# Values estimated by a neural network for materials that may not exist

[ML-HSE06] Cs2RbK6P3 (P-3m1, #164), P monovacancy (remark: further charges may be stable): transition level above valence band (+1/0) = 1.30 eV